Q: What does ML-DFT (r2SCAN) give for YMg2CuAu4 in R-3m, #166?
A: The second-order elastic constant C12 is 84 GPa.

Task: estimate the ML-r²SCAN+U result for FrNiVF6 in Imma, #74.
Answer: second-order elastic constant C12 40 GPa

Task: estimate the ML-DFT (r2SCAN) result for Sm2CuGe2 in P4/mbm, #127.
Answer: second-order elastic constant C12 56 GPa

Q: What does ML-DFT (r2SCAN) give for InNiAuGe2 in I-4m2, #119?
A: The second-order elastic constant C12 is 77 GPa.

Q: What does ML-DFT (r2SCAN) give for MoCu3 in P63/mmc, #194?
A: The second-order elastic constant C12 is 138 GPa.

Q: What does ML-DFT (r2SCAN) give for Cu2MgSnS4 in P-42c, #112?
A: The second-order elastic constant C12 is 57 GPa.

Task: estimate the ML-DFT (r2SCAN) result for Nb8VSi2Sb4 in I-42m, #121.
Answer: second-order elastic constant C12 106 GPa

Q: What does ML-DFT (r2SCAN) give for La2Ti8Ga3Ge6Pd12 in C2/m, #12?
A: The second-order elastic constant C12 is 105 GPa.

Q: What does ML-DFT (r2SCAN) give for Mg4Zr6Sc10Fe13Cu3 in I4/mmm, #139?
A: The second-order elastic constant C12 is 50 GPa.

Task: estimate the ML-DFT (r2SCAN) result for ZrAgZn4 in P6/mmm.
Answer: second-order elastic constant C12 80 GPa

Task: estimate the ML-DFT (r2SCAN) result for Sr3Y3MgGaO10 in C2/m, #12.
Answer: second-order elastic constant C12 74 GPa

Task: estimate the ML-DFT (r2SCAN) result for La2HfN2Te2 in I4/mmm, #139.
Answer: second-order elastic constant C12 75 GPa

Q: What does ML-DFT (r2SCAN) give for LaMgGa in Pnma, #62?
A: The second-order elastic constant C12 is 27 GPa.

Task: estimate the ML-DFT (r2SCAN) result for La3YMg3Ir in R-3m, #166.
Answer: second-order elastic constant C12 30 GPa

Task: estimate the ML-DFT (r2SCAN) result for Ca5LaN4 in C2/m.
Answer: second-order elastic constant C12 38 GPa

Task: estimate the ML-r²SCAN+rVV10 result for Mg3Nb10Si9Te16Se12 in Cm, #8.
Answer: second-order elastic constant C12 27 GPa

Task: estimate the ML-r²SCAN+rVV10 result for Cs2ZnBr4 in P21/m, #11.
Answer: second-order elastic constant C12 8 GPa

Task: estimate the ML-DFT (r2SCAN) result for Cr3Co6CuMoPt4 in P-6m2, #187.
Answer: second-order elastic constant C12 131 GPa

Task: estimate the ML-DFT (r2SCAN) result for Ca3Cu2Ag9 in Immm, #71.
Answer: second-order elastic constant C12 58 GPa

Task: estimate the ML-DFT (r2SCAN) result for Ti5S8 in C2/m, #12.
Answer: second-order elastic constant C12 33 GPa

Task: estimate the ML-DFT (r2SCAN) result for Te4Ir3Pd3 in C2/c, #15.
Answer: second-order elastic constant C12 105 GPa

Q: What does ML-DFT (r2SCAN) give for Ba2AgGa3Al4 in P-4m2, #115?
A: The second-order elastic constant C12 is 31 GPa.

Q: What does ML-DFT (r2SCAN) give for Hg2InSi in Amm2, #38?
A: The second-order elastic constant C12 is 37 GPa.

Q: What does ML-DFT (r2SCAN) give for VPdAuSi2 in I-4m2, #119?
A: The second-order elastic constant C12 is 111 GPa.

Task: estimate the ML-r²SCAN+rVV10 result for La4BiP2Sb in P2/m, #10.
Answer: second-order elastic constant C12 34 GPa

Q: What does ML-DFT (r2SCAN) give for MnSn4Al in C2/m, #12?
A: The second-order elastic constant C12 is 38 GPa.

Task: estimate the ML-r²SCAN+rVV10 result for Mg3HgB2Te7 in C2/c.
Answer: second-order elastic constant C12 23 GPa

Task: estimate the ML-DFT (r2SCAN) result for LaPdGa in P-62m.
Answer: second-order elastic constant C12 60 GPa

Task: estimate the ML-DFT (r2SCAN) result for Y6GeSi2Te3 in C2/m, #12.
Answer: second-order elastic constant C12 28 GPa

Task: estimate the ML-DFT (r2SCAN) result for Sr2Au5Al3 in Ibam.
Answer: second-order elastic constant C12 61 GPa

Q: What does ML-r²SCAN+rVV10 give for Sr2YSc2In in Cmm2?
A: The second-order elastic constant C12 is 17 GPa.

Q: What does ML-r²SCAN+rVV10 give for C8H9NbO2 in Cmc21, #36?
A: The second-order elastic constant C12 is 9 GPa.